Estimates, from a fitted model

For each compound: ML-estimated formation enthalpy [eV/atom]; ML-estimated characteristic Debye temperature [kelvin]; ML-estimated compression modulus [gigapascals]; ML-estimated volume per atom [Å³/atom]; ML-estimated melting point [K]
Y$_6$Ti$_5$ [C2/m], -0.06 269 57 25 1420
AgF5, -0.72 193 15.3 13.9 319
Cs$_2$NaSBr$_6$, -1.25 130 13.1 34 688
Ce$_2$Ca$_2$Al$_2$SeO$_7$, -3.44 429 104 15.5 2042
Mn$_2$SiH$_2$O$_5$, -2.14 490 80 10.4 1204
Mg$_2$Hf$_3$, -0.02 252 74 23 1516
NbAl$_{0.69}$Cu$_{1.31}$ [P6$_3$/mmc], -0.26 385 162 14.5 1531
Ti$_3$Sn$_2$S$_2$, -1.01 333 103 18.0 1555